Crystal; Symmetry; System; Theory; Remark; Result
Lu3In3Te5S18O4; P312; (0001) surface; ML-r2SCAN+rVV10; -; valence band maximum below the vacuum level 5.99 eV
Na2TeO4; P4122, no. 91; -; ML-DD-r2SCANH with spin-orbit coupling; -; predicted band gap 6.02 eV
SrGeO2(013) surface; Pnma, no. 62; from the bulk band edges; ML-DFT-HSE06; -; valence band maximum below the vacuum level 4.85 eV
NaBiS2; C2/c; -; ML-DD-r2SCANH with spin-orbit coupling; -; predicted band gap 1.23 eV
Ba8ZnCu8Au7; P63/mmc, no. 194; -; ML-DFT-r2SCAN; -; Drude plasma frequency 2.67 eV
ZrOs on diamond(001); -; -; ML-r2SCAN with HSE06 band edges; this method failed a lab check; n-type Schottky barrier 4.31 eV
P63/mmc Ru(0001) on Fm-3m BaTe(100); -; -; ML-r2SCAN+rVV10; this method failed a lab check; work of separation per unit area 1.38 J m⁻²
Ti2Ta3Nb2; C2/m; (010) surface; ML-DFT-PBEsol; -; surface formation energy 2.33 J m⁻²
(In,C)Ox-inserted amorphous SiO2/HfO2 (inserted cations: 75% In, 25% C); -; -; ML-DFT-r2SCAN; "a learned potential made the glass; this method failed a lab check; the HfO2 is largely crystalline"; ΔVth -0.155 V
Cu3Sn(001)/V2AlC(0001) stack; -; -; ML-r2SCAN+rVV10; this method failed a lab check; work of separation per unit area 3.74 J m⁻²
SiGe(110) on top of TlSbTe2(10-11); -; -; ML-r2SCAN+rVV10 with HSE06 band edges; -; valence band offset of SiGe with respect to TlSbTe2 -0.07 eV
InAlAs2(110)/Cu2Sb interface; -; -; ML-DFT-r2SCAN; -; specific interface energy γi 0.63 J m⁻²